ML-r²SCAN+rVV10 gives Si₁₂H₁₆O₂ (P1̄) a hole mass of 1.82 m_e. ML-r²SCAN+U predicts that LiV(PO4)F (P-1) (at 300 K) has an isotopically pure lattice thermal conductivity of 4.2 W/mK. ML-DFT-r2SCAN gives Ra₂LuZnGaF₁₂ (R3̄) a hole mass of 14.9 m_e. ML-r²SCAN+rVV10 predicts that a GaAg₂HgGeSe₆(011) slab (P1̄) has an ionization potential (IP) of 5.51 eV.